compound & space group & theory & result \\
\hline
triclinic C$_{28}$H$_{24}$N$_2$S$_2$ & P-1 & ML-r²SCAN and r²SCAN+rVV10 & ε$_{inf}$ 3.45 \\
triclinic RuOs$_3$K$_6$Se$_3$O$_{21}$ & P-1 & ML-HSE06 hybrid DFT & ε$_{inf}$ 3.85 \\
tetragonal CaBa$_2$Si$_4$B$_2$O$_{14}$ & P4/nmm & ML-r²SCAN+U and HSE06 & ε$_{inf}$ 2.72 \\
rhombohedral TiCdO$_3$ & R3c & ML-HSE06 hybrid DFT & ε$_{inf}$ 5.20 \\
Pr4Ga2O9 & P4bm & ML-HSE06 hybrid DFT & ε$_{inf}$ 3.66 \\
C8H19NO8 & P-1 & ML-r2SCAN meta-GGA & ε$_{inf}$ 2.37 \\
Magnéli phase Ti$_9$O$_{17}$ & - & ML-HSE06 hybrid DFT & ε$_{inf}$ 6.59 \\
monoclinic Ca$_5$B$_3$O$_9$F & Cm & ML-r2SCAN meta-GGA & ε$_{inf}$ 2.82 \\
cubic Mg$_3$NCl$_3$ & Pm-3m & ML-HSE06 hybrid DFT & ε$_{inf}$ 3.46 \\
triclinic Ti$_2$NiO$_5$ & P-1 & ML-HSE06, on the structure from r²SCAN+U & high-frequency dielectric constant (HSE06) 5.26 \\
triclinic Ca$_5$C$_5$Br$_{12}$F$_{18}$ & P-1 & ML-HSE06 hybrid DFT & ε$_{inf}$ 2.47 \\
KNa2BaFeTi3Ge4O18 & P1 & ML-HSE06, on the structure from r²SCAN+U & ε$_{inf}$ 3.47 \\
monoclinic IrBaSr$_2$O$_6$ & P2$_1$/c & ML-HSE06 hybrid DFT & ε$_{inf}$ 4.58 \\
orthorhombic SmSrSbS$_4$ & Pnma & ML-r2SCAN meta-GGA & ε$_{elec}$ from r2SCAN 7.15 \\
cubic Na$_6$Fe$_3$P$_4$O$_{16}$ & I-43d & ML-HSE06 hybrid DFT & ε$_{inf}$ 2.55 \\
BaZrV2O8 & C2/m & ML-HSE06, on the structure from r²SCAN & ε$_{inf}$ 3.39 \\
orthorhombic AcCaPH$_2$ & Cmcm & ML-HSE06 hybrid DFT & ε$_{inf}$ 7.45 \\
Cs4KCuO3 & Immm & ML-r2SCAN meta-GGA & ε$_{inf}$ 3.57 \\
monoclinic BiAgSrS$_3$ & P2$_1$/m & ML-HSE06 hybrid DFT & ε$_{inf}$ 7.19 \\
monoclinic RbSbAs$_2$O$_8$ & P2$_1$ & ML-HSE06 hybrid DFT & ε$_{inf}$ 2.75 \\
monoclinic C$_{16}$H$_{20}$O$_3$S & Cc & ML-HSE06 hybrid DFT & ε$_{inf}$ 2.64 \\
rhombohedral U$_7$N$_{12}$ & R-3 & ML-r2SCAN meta-GGA & ε$_{inf}$ 15.3 \\
rhombohedral Sr$_2$NCl & R-3m & ML-HSE06 hybrid DFT & ε$_{inf}$ 4.09 \\
trigonal Bi$_3$Fe$_2$Th$_2$SbO$_{14}$ & P3 & ML-r²SCAN+U and HSE06 & ε$_{inf}$ 5.01 \\
rhombohedral Ni$_3$ZnO$_6$H$_6$Br$_2$ & R-3m & ML-r²SCAN and HSE06 & ε$_{inf}$ 3.22 \\
monoclinic Na(C$_2$H$_5$O$_2$N)(NO$_3$) & Cc & ML-HSE06 hybrid DFT & ε$_{inf}$ 2.29 \\
orthorhombic ZrScLiS$_4$ & Imma & ML-HSE06 hybrid DFT & ε$_{inf}$ 5.86 \\
rhombohedral CrLaF$_6$ & R-3 & ML-r²SCAN+U and HSE06 & ε$_{inf}$ 2.30 \\
rhombohedral SrTiAl$_2$O$_6$ & R-3 & ML-r2SCAN meta-GGA & ε$_{elec}$ from r2SCAN 3.43 \\
Mg18GeSe6O13 & R-3 & ML-r2SCAN meta-GGA & ε$_{elec}$ from r2SCAN 4.54 \\
tetragonal PdBe$_2$Se$_2$S & P-4m2 & ML-HSE06 hybrid DFT & ε$_{inf}$ 7.02 \\
Ga2Si3Sn9Bi2O19 & R32 & ML-HSE06, on the structure from r²SCAN & ε$_{inf}$ 4.76 \\